Rough figures, taken from calculations and perturbed at random.

With approximate HSE06, the binding energy (positive if they attract) (Cd_Ga(-1) + Be_i(+2) → Cd_Ga–Be_i(+1)) for the Cd_Ga-Be_i complex in wurtzite GaN (P63mc) is 1.21 eV.
If you need the binding energy (positive if they attract) (Fermi level at mid-gap) for the S_C-H_i complex in 4H-SiC, approximate HSE06 gives about 1.18 eV.
Next is the Ca_Hf-V_O complex in monoclinic HfO2 (remark: the host may rearrange around Ca_Hf–v_O(+2); a lower state of Ca_Hf–v_O(+2) may be missing; the host may rearrange around Ca_Hf(0)), where approximate HSE06 puts the binding energy (positive if they attract) (Ca_Hf(0) + v_O(+2) → Ca_Hf–v_O(+2)) at about 0.79 eV.
Result for the Ta_Hf-Y_Hf complex in monoclinic HfO2 (P21/c), approximate r²SCAN level, binding energy (positive if they attract) (Ta_Hf(-1) + Y_Hf(-1) → Ta_Hf–Y_Hf(-2)): about 0.07 eV.
For a vacancy of In next to interstitial H in InGaZnO4 (P2/m, an ordered alloy), approximate HSE06 gives the binding energy (positive if they attract) (Fermi level at the conduction band's bottom) as about 2.29 eV.
We consider the Ga_In-O_i complex in bixbyite In2O3 (Ia-3), for which the approximate PBE0 binding energy (positive if they attract) (Ga_In(0) + O_i(+2) → Ga_In–O_i(+2)) is about 0.48 eV.
[approximate HSE06] The binding energy (positive if they attract) (P_Si(+1) + H_i(-1) → P_Si–H_i(0)) for the P_Si-H_i complex in diamond cubic Si (Fd-3m) is 0.8 eV.
According to approximate HSE06, the binding energy (positive if they attract) (F_O(+1) + Hf_Al(+1) → F_O–Hf_Al(+2)) for the F_O-Hf_Al complex in α-Al2O3 (R-3c) equals -0.52 eV.
We report the approximate r²SCAN binding energy (positive if they attract) (Ba_Hf(0) + Ta_Hf(+1) → Ba_Hf–Ta_Hf(+1)) for the Ba_Hf-Ta_Hf complex in monoclinic HfO2 (remark: the host may rearrange around Ba_Hf–Ta_Hf(+1); the host may rearrange around Ba_Hf(0)) as 0.66 eV.
What does approximate HSE06 give for the binding energy (positive if they attract) (Fermi level at the host's own trapped hole's level) of the S_O-Sc_Hf complex in monoclinic HfO2 (remark: the host may rearrange around S_O–Sc_Hf(+7); S_O–Sc_Hf(+7) may not be converged; S_O(+8) may not be converged; the host may rearrange around Sc_Hf(+1); a level of S_O–Sc_Hf may be missing)? about 1.5 eV.
The approximate r²SCAN result for the binding energy (positive if they attract) (Mg_Ga(-1) + Ga_i(+1) → Mg_Ga–Ga_i(0)) of the Mg_Ga-Ga_i complex in β-Ga2O3 (C2/m) is 0.2 eV.
If you need the binding energy (positive if they attract) (F_O(+1) + N_O(-1) → F_O–N_O(0)) for F on O's site next to N on O's site in bixbyite In2O3 (Ia-3), approximate HSE06 gives about 0.88 eV.
The approximate HSE06 result for the binding energy (positive if they attract) (Fermi level at mid-gap) of N on As's site next to Si on As's site in zinc-blende GaAs (F-43m) is -0.25 eV.
For the binding energy (positive if they attract) (Fermi level at the conduction band's bottom) of Sr on Hf's site next to a vacancy of O in HfO2 (Pca21), approximate HSE06 yields about 0.41 eV.
Approximate PBE0 binding energy (positive if they attract) (C_O(0) + Cu_i(+1) → C_O–Cu_i(+1)) for the C_O-Cu_i complex in alpha-quartz SiO2 (P3221): about 1.47 eV.
Our approximate r²SCAN estimate of the binding energy (positive if they attract) (C_B(+1) + v_B(-3) → C_B–v_B(-2)) for the C_B-V_B complex in BN (F-43m) (remark: v_B(-3) may not be converged) is 2.40 eV.
Approximate r²SCAN puts the binding energy (positive if they attract) (Cl_O(+1) + v_O(+2) → Cl_O–v_O(+3)) for the Cl_O-V_O complex in corundum (Al2O3) at about 0.08 eV.
